Predictions of a model fitted to DFT for real and hypothetical materials (not first-principles results):

When a pair of Au_Cu and Cu_Au antisite defects in CuAu2F8 (copper gold fluoride) [P21/c, #14] (charge: 0) is calculated with ML-DFT (r2SCAN), the antisite pair formation energy (nearby sites) is 1.5 eV.
We ran ML-DFT (r2SCAN) on a pair of Os_Mo and Mo_Os antisite defects in intermetallic Os3Mo [Immm, #71] (charge: 0) and found that its antisite pair formation energy (nearby sites) is 0.3 eV.
We ran ML-DFT (r2SCAN) on a pair of Rh_As and As_Rh antisite defects in AsBaMnRhSb [I-4m2, #119] (charge: 0) and found that its antisite pair formation energy (nearby sites) is 1.9 eV.
We ran ML-DFT (r2SCAN) on a pair of Fe_Mn and Mn_Fe antisite defects in MnFeGe (manganese iron germanide) [Pnma, #62] (charge: 0) and found that its antisite pair formation energy (nearby sites) is 0.7 eV.
We ran ML-DFT (r2SCAN) on a pair of Ga_Y and Y_Ga antisite defects in YGa3P4 (yttrium gallium phosphide) [Cm, #8] (charge: 0) and found that its antisite pair formation energy (nearby sites) is -0.5 eV.
When Ge and Sn on each other's sites in GeSn2TeO7 [P-1] (charge: 0) is calculated with ML-r2SCAN+U, the antisite pair formation energy (nearby sites) is 1.4 eV.
We ran ML-DFT (r2SCAN) on In and Fe on each other's sites in LaFe2In [P63/mmc] (charge: 0) and found that its antisite pair formation energy (nearby sites) is 0.8 eV.
We ran ML-DFT (r2SCAN) on a pair of Rh_Sb and Sb_Rh antisite defects in AlIrRhSb [Pm-3m, #221] (charge: 0) and found that its antisite pair formation energy (nearby sites) is 1.5 eV.